Task: estimate the ML-r2SCAN+rVV10 result for a-(Bi2O3)0.626(BaO)0.374 (remark: a learned potential made the glass).
Answer: density ρ 7.38 g/cm3

Task: estimate the ML-r2SCAN meta-GGA result for Zr4UGaCo3Ni2 (P21/m, No. 11).
Answer: bulk modulus B0 134 GPa

Task: estimate the ML-r2SCAN+rVV10 with HSE06 band edges result for a PtTe2 contact to ML Bi2Te3 (remark: this method failed a lab check).
Answer: n-type SBH -0.56 eV

Task: estimate the ML-HSE06 hybrid DFT result for CuTaO3 (P21/c, No. 14).
Answer: electronic dielectric constant 5.56

Q: What does ML-r2SCAN and r2SCAN+rVV10 give for Ca2PH3C5N (P1, No. 1)?
A: The electronic dielectric constant is 4.83.

Task: estimate the ML-HSE06 + SOC result for GaSb/Cd0.3125Mg0.6875S0.125Te0.875 on InAs(001) (remark: this method failed a lab check).
Answer: electron barrier from GaSb into Cd0.3125Mg0.6875S0.125Te0.875 0.40 eV

Q: What does ML-HSE06 hybrid DFT give for Tl4MoO5 (I-4, No. 82)?
A: The estimated E_gap is 2.99 eV.

Task: estimate the ML-r2SCAN meta-GGA result for Ta4Ga3 (I-43d, No. 220).
Answer: shear modulus G 88 GPa